LuCdGa$_{3}$S$_{7}$ in P6$_{3}$mc, absolute temperature 300 K | ML-r²SCAN | phonon thermal conductivity of the isotopically pure crystal: 5 W/mK
Ba$_{0.5}$Pb$_{0.5}$Hf$_{0.25}$Sn$_{0.75}$O$_{3}$/KNbO$_{3}$ heterojunction, pseudomorphic on Sr$_{0.5}$Pb$_{0.5}$ZrO$_{3}$(001) | an ML model of a dielectric-dependent hybrid + SOC (remark: this method failed a lab check) | CBM of KNbO$_{3}$ relative to Ba$_{0.5}$Pb$_{0.5}$Hf$_{0.25}$Sn$_{0.75}$O$_{3}$: -1.4 eV
non-crystalline SnO$_{2}$–GeO$_{2}$ (56 mol% SnO$_{2}$, 44 mol% GeO$_{2}$) | ML-r²SCAN (remark: a learned potential made the glass) | static dielectric constant: 12
Mg$_{3}$Ir$_{3}$Cu$_{2}$B in P$\bar{6}$2m, (10$\bar{1}$2) facet | ML-r²SCAN | E$_{surf}$: 1.8 J/m²